Surrogate-model predictions for possibly hypothetical materials

Zr21Ta7Nb2Ir2 intermetallic [C2, #5] was studied in ML-r²SCAN, where its intrinsic resistivity at 300 K equals 196 μΩ cm. bilayer SnPS3 was studied in ML-r2SCAN+rVV10 (remark: this method failed a lab check), where its work of separation equals 0.24 J/m2. lanthanum ruthenium gold germanide (La2Ru3AuGe4) [P-4m2, #115] was studied in ML-r²SCAN, where its rigidity modulus equals 58 GPa. amorphous Y36La29Si20Cu15 oxynitride with 19% N was studied in ML-r2SCAN+rVV10 (remark: a learned potential made the glass), where its modulus of elasticity equals 92 GPa. Within ML-HSE, Ba8Ni4IrPt3 [Cm] is found to have a predicted Eg of 0.0 eV. Within ML-r2SCAN with HSE06 band edges, an Al interstitial in Li3Zn2AsO6 [C2/m, #12] (under the most favorable growth conditions for the defect) (remark: further charges may be stable) is found to have a midgap formation energy of 3.8 eV. Within ML-r2SCAN+rVV10 with HSE06 band edges, Zn(0001) on HfO2(100) (polar orthorhombic hafnia structure) is found to have an n-type barrier height of 1.4 eV. Rh3Cu2ZnH2 [P4/mmm] was studied in ML-r²SCAN, where its formation energy equals -0.1 eV per atom. (B,Ra)Ox-inserted amorphous SiO2/HfO2 (inserted cations: 50% B, 50% Ra) was studied in ML-r²SCAN (remark: a learned potential made the glass; this method failed a lab check; the HfO2 is largely crystalline), where its Vth shift equals -0.93 V. CsTl9In2Hg3 intermetallic [R3, #146] was studied in ML-r²SCAN, where its bulk modulus K equals 23 GPa. SrMn8AlGaO17 [P-1, #2] was studied in ML-r2SCAN+U, where its valence-band hole effective mass equals 4 mₑ. Cd5OS4 [P-4m2, #115] was studied in ML-r2SCAN+rVV10 (remark: without LO-TO splitting), where its ω_max(Γ) equals 400 cm⁻¹. amorphous 44Ta2O5-29Al2O3-27Nb2O5 (mol%) was studied in ML-r2SCAN with HSE06's shift (remark: a learned potential made the glass; this method failed a lab check), where its predicted E_Tauc equals 4.5 eV. lanthanum nickel germanide (La3Ni4Ge2) [Amm2, #38] was studied in ML-r²SCAN, where its unscreened plasma frequency equals 2.5 eV. the junction between InxGa1−xAs (x = 0.875) and Si0.09375Ge0.78125Sn0.125, pseudomorphic on GaAs(001) was studied in ML-HSE06 + SOC (remark: this method failed a lab check), where its VBM of In0.875Ga0.125As relative to Si0.09375Ge0.78125Sn0.125 equals -0.4 eV. Within ML-HSE, an As vacancy in MgSiAsP [Cc, #9] (remark: further charges may be stable) is found to have an E(0/-) - E_VBM of 1.2 eV. Within ML-r2SCAN+rVV10, Y8BTe4Se3 [P1] is found to have a rigidity modulus of 43 GPa. tetragonal CuAlS2 (110)/cubic SrO (100), fit 2 was studied in ML-r2SCAN+rVV10 with HSE06 band edges, where its VBM of CuAlS2 relative to SrO equals 0.8 eV. Within ML-r²SCAN, Mn3Ni2AlC [Fd-3m] is found to have a bulk modulus K of 144 GPa. Within ML-r2SCAN+rVV10, In5As3S3 [Pmm2, #25] (calculated at 300 K) is found to have a κL (isotopically pure) of 4 W/(m K). La4As2O9 [P1] was studied in ML-r²SCAN, where its high-frequency dielectric constant ε∞ (r2SCAN) equals 3.7. A dilute Mn solute in In [I4/mmm] was studied in ML-r²SCAN, where its E_sol relative to the pure solute element equals 0.4 eV. Li3YTlBiF12 [Cmcm, #63] was studied in ML-G0W0 with spin-orbit coupling, where its predicted Eg equals 6.0 eV. Within ML-r2SCAN+rVV10, amorphous Al74Nb26 oxide (remark: a learned potential made the glass) is found to have a formation energy of -3.1 eV per atom. amorphous Fe69Cu31 was studied in ML-r²SCAN (remark: a learned potential made the glass; the modulus is about 15% above a fully relaxed glass's), where its modulus of elasticity equals 128 GPa. Within ML-r²SCAN, Zr2NbGe2 [P4/mbm] is found to have a predicted Eg of 0.0 eV. K2Rb9LiTl6F18 [C2/m, #12] was studied in ML-r²SCAN, where its predicted Eg equals 4.0 eV. Within ML-r²SCAN, amorphous Fe89Pb11 oxide (remark: a learned potential made the glass) is found to have a total dielectric constant (electronic + ionic) of 17. ZnNbPO6 [P-31c, #163] was studied in ML-r²SCAN (remark: without LO-TO splitting), where its ω_max(Γ) equals 888 cm⁻¹. Ba6RaGe10H2O28 [Fdd2, #43] was studied in ML-r²SCAN, where its predicted Eg equals 4.0 eV. Within ML-RPBE, the (100) surface of NbCo4Ga [F-43m] is found to have a H adsorption energy (RPBE) of -0.5 eV. amorphous ScNbO4 on an In2AsP substrate was studied in ML-r2SCAN with hybrid band edges (remark: a learned potential made the glass; this method failed a lab check), where its electron barrier height equals 2.1 eV.